# Neural-network predictions for materials that may not exist (not simulated directly)

ML-r²SCAN+rVV10 run on LiC(112) (Immm) on top of LiH(100) (Fm-3m) finished: interfacial dipole = 0.16 eV
ML-r²SCAN+rVV10 run on NaF(100) (Fm-3m) on top of CaP(10-10) (P-62m) finished: interfacial dipole = -1.83 eV
ML-r²SCAN+rVV10 run on Fm-3m SrCl2(111) on Pm-3m Ca3BiN(110) finished: interfacial dipole = 0.12 eV
ML-r²SCAN+rVV10 run on Cd(0001) (P6_3/mmc) on top of Al2O3(0001) (R-3c) finished: interfacial dipole = -0.02 eV